Surrogate-model predictions

{"compound": "P6422 TaSi2(0001) on P-3m1 CaCd2Sb2(0001)", "method": "ML-predicted r2SCAN+rVV10", "remark": "this method failed a lab check: work of separation", "work of separation [J/m²]": 1.7}